Neural-network predictions for possibly hypothetical materials (not first-principles results):

| Compound | Space group | Case | Theory | Remark | Result |
|---|---|---|---|---|---|
| Ta₁₃Mo₄Pt₁₅N₆ | No. 221 | (2 1 1) face | ML-DFT (r2SCAN) | - | surface energy σ 2.51 J m⁻² |
| Sr₂In₅Mo₆N₁₂ | No. 38 | - | ML-DFT (r2SCAN) | - | E_f -0.54 eV atom⁻¹ |
| WTe₂ | No. 194 | Sb on the Te site, in the growth that favours it most | ML-r2SCAN+rVV10 with HSE06 band edges | further charges may be stable | defect formation enthalpy with the Fermi energy at midgap 0.74 eV |
| Ta₃Au contact to Ga₂AsP(001) | - | - | ML-r2SCAN with HSE06 band edges | this method failed a lab check | E_c − E_F at the interface 0.98 eV |
| single-layer MoSi₂N₄/tantalum carbide (100) | - | - | ML-r2SCAN+rVV10 | - | unrelaxed work of separation W_sep 0.48 J m⁻² |
| CaZr₃O₄F₆ | No. 1 | at 300 K | ML-DFT (r2SCAN) | - | phonon thermal conductivity of the isotopically pure crystal 2.82 W/m·K |
| a-GaNdO₃/4H-SiC interface | - | - | ML-r2SCAN with hybrid band edges | a learned potential made the glass; this method failed a lab check; 4f levels left out | ΔE_c (insulator minus the semiconductor) -0.14 eV |
| gallium arsenide (110) grown on gallium arsenide (100) | - | - | ML-r2SCAN+rVV10 with HSE06 band edges | - | valence band offset ΔE_v (positive if lower in the substrate) -0.02 eV |
| RbBiTe₂ | No. 141 | (1 1 2) face | ML-r2SCAN+rVV10 | - | surface energy σ 0.29 J m⁻² |
| Ba₂CdAs₂ | No. 72 | Li on the Cd site | an ML model of the study of a defect (r2SCAN, against HSE06's band edges) | further charges may be stable | defect formation energy for a midgap Fermi level, minimized over the allowed atomic chemical potentials -0.09 eV |
| 67.4ZnO-23.9SnO₂-8.7Ga₂O₃ glass (mol%) | - | - | ML-DFT (r2SCAN) | a learned potential made the glass | static dielectric constant 13.6 |
| K3MoO3F3 | R3 | at 300 K | ML-DFT (r2SCAN) | - | phonon thermal conductivity of the isotopically pure crystal 1.05 W/m·K |
| Co₃Ni₂Al₅ | No. 166 | - | ML-DFT (r2SCAN) | - | ω_p 4.49 eV |
| Sn₇GeSe₈O₈ | No. 166 | - | ML-hybrid DFT (HSE06) | - | high-frequency dielectric constant ε_∞ 5.79 |
| HfTaSnGeO₈ | No. 2 | - | ML-hybrid DFT (HSE06) | - | estimated energy band gap 3.40 eV |
| Ag₂HgGeSe₂S₂ | No. 5 | (1 0 0) face, from the bulk band edges | ML-hybrid DFT (HSE06) | - | ionization energy 5.54 eV |
| Cs₂AgTaS₄ | No. 70 | at 300 K | ML-r2SCAN+rVV10 | - | phonon thermal conductivity of the isotopically pure crystal 0.49 W/m·K |
| KPtBi | P-6m2 | - | ML-r2SCAN+rVV10 | - | E_f -0.30 eV atom⁻¹ |
| PdSn₄ contact to gallium arsenide (110) | - | - | ML-DFT (r2SCAN) | - | specific interface energy γ_i 0.66 J m⁻² |
| BaSr₃Te₃Se | No. 62 | Se-on-Ba antisite defect | ML-r2SCAN+rVV10 with HSE06 band edges | further charges may be stable | trap level E_t − E_v (+1/0) 0.32 eV |
| amorphous Sb20Sn4Te76 | - | - | ML-r2SCAN+rVV10 | a learned potential made the glass | density (d) 5.90 g/cm^3 |
| K₂Cr₃Ge₄Si₃O₂₄ | No. 5 | - | ML-DFT (r2SCAN) | without LO-TO splitting | highest Γ-point phonon frequency 1102 1/cm |
| Na2Mn2S3 | C2/c | (001) surface, from the bulk band edges | ML-hybrid DFT (HSE06) | - | ionization energy 5.09 eV |
| CuO | No. 164 | (0001) face | an ML model of the study of adsorption in HSE06 (starting from r2SCAN's structures) | - | HSE06 adsorption energy of OH 1.45 eV |